ML estimates for possibly hypothetical materials.

ML-r2SCAN+rVV10 run on amorphous As–Te–S (15 at.% As, 28 at.% Te and 57 at.% S) (remark: a learned potential made the glass) finished: density = 3.73 g/cm³
ML-r2SCAN+rVV10 run on amorphous titanium zirconium hafnium oxide (Zr/(Ti+Zr+Hf) = 0.23, Hf/(Ti+Zr+Hf) = 0.07) (remark: a learned potential made the glass) finished: density = 4.77 g/cm³
ML-r2SCAN+rVV10 run on amorphous AlHfLaZrOx (Al:Hf:La:Zr = 60:17:15:8) (remark: a learned potential made the glass) finished: density = 5.21 g/cm³
ML-r2SCAN+rVV10 run on amorphous Ge–As–Te–Se (53 at.% Ge, 10 at.% As, 10 at.% Te and 27 at.% Se) (remark: a learned potential made the glass) finished: density = 5.03 g/cm³
ML-DFT (r2SCAN) run on amorphous Fe–Co–P (81 at.% Fe, 10 at.% Co and 9 at.% P) (remark: a learned potential made the glass) finished: density = 7.51 g/cm³
ML-r2SCAN+rVV10 run on amorphous SnBGaZnOx (Sn:B:Ga:Zn = 61:24:11:4) (remark: a learned potential made the glass) finished: density = 5.65 g/cm³
ML-r2SCAN+rVV10 run on amorphous AlYTiZrOx (Al:Y:Ti:Zr = 32:30:19:19) (remark: a learned potential made the glass) finished: density = 4.48 g/cm³
ML-DFT (r2SCAN) run on amorphous Zr65Mo19Ti10W6 (remark: a learned potential made the glass) finished: density = 7.47 g/cm³
ML-r2SCAN+rVV10 run on amorphous As14Ge10Se67Si9 (remark: a learned potential made the glass) finished: density = 3.98 g/cm³
ML-r2SCAN+rVV10 run on amorphous SiCaZrOx (Si:Ca:Zr = 71:16:13) (remark: a learned potential made the glass) finished: density = 2.78 g/cm³
ML-r2SCAN+rVV10 run on amorphous Si–Te–Se (2 at.% Si, 90 at.% Te and 8 at.% Se) (remark: a learned potential made the glass) finished: density = 5.59 g/cm³
ML-DFT (r2SCAN) run on amorphous Mg–Ca (54 at.% Mg and 46 at.% Ca) (remark: a learned potential made the glass) finished: density = 2.05 g/cm³
ML-r2SCAN+rVV10 run on amorphous W–Ge–Si–Te (18 at.% W, 17 at.% Ge, 35 at.% Si and 30 at.% Te) (remark: a learned potential made the glass) finished: density = 6.12 g/cm³
ML-DFT (r2SCAN) run on amorphous Mo82Zr18 (remark: a learned potential made the glass) finished: density = 9.16 g/cm³
ML-r2SCAN+rVV10 run on amorphous As25Ge21Se50S4 (remark: a learned potential made the glass) finished: density = 4.28 g/cm³
ML-r2SCAN+rVV10 run on amorphous HfZrTiYOx (Hf:Zr:Ti:Y = 62:18:10:10) (remark: a learned potential made the glass) finished: density = 7.87 g/cm³
ML-r2SCAN+rVV10 run on amorphous Zr85Cr15 oxide (remark: a learned potential made the glass) finished: density = 5.38 g/cm³
ML-DFT (r2SCAN) run on amorphous Ge–Si (54 at.% Ge and 46 at.% Si) (remark: a learned potential made the glass) finished: density = 4.51 g/cm³
ML-r2SCAN+rVV10 run on amorphous HfSiScAlOx (Hf:Si:Sc:Al = 55:22:17:6) (remark: a learned potential made the glass) finished: density = 6.70 g/cm³
ML-r2SCAN+rVV10 run on amorphous Fe62Zr38 oxide (remark: a learned potential made the glass) finished: density = 5.35 g/cm³
ML-r2SCAN+rVV10 run on amorphous SnGeAlOx (Sn:Ge:Al = 38:36:26) (remark: a learned potential made the glass) finished: density = 5.06 g/cm³
ML-r2SCAN+rVV10 run on amorphous BaZrOx (Ba:Zr = 58:42) (remark: a learned potential made the glass) finished: density = 5.29 g/cm³
ML-DFT (r2SCAN) run on amorphous Fe87B7Ti6 (remark: a learned potential made the glass) finished: density = 7.35 g/cm³
ML-r2SCAN+rVV10 run on amorphous Si-Sc-O-N (cation ratio Si:Sc = 85:15, N/(N+O) = 0.63) (remark: a learned potential made the glass) finished: density = 2.98 g/cm³